ML-r2SCAN+U and HSE06 gives Fe3YO6 (Pnma) a static dielectric constant ε0 of 23.1.